All results below come from a machine-learned surrogate that estimates what the named method would give; none is a calculation or measurement. Some random noise has been added.

ML-estimated HSE06 | the defect in Si made by adding a single Ta interstitial to a cluster of four N substituted next to a vacancy (remark: all defects neutral) | interstitial-to-cluster binding energy | about 0.93 eV
Our ML-estimated r2SCAN estimate of the separation energy per unit area (after relaxation, impurity kept on the side that minimizes the energy) for Pb(001)/TaSi2(10-11) (C40 structure) with B at 11.7 atoms per nm² between film and substrate (remark: not checked against measurements) is 0.60 J/m2.
Our ML-estimated r2SCAN estimate of the relaxed work of separation (cost per unit area of detaching the film, with the impurity on the more favourable face) for Cd(0001) bonded to Al2O3(100) (β-gallia structure) with C impurities at 1.1e15 cm⁻² in between (remark: not checked against measurements) is 0.1 J/m2.
If you need the neutral-pair binding energy for a substitutional Zr atom as a nearest neighbour of the V_Si defect in silicon, ML-estimated HSE06 gives 3.4 eV.
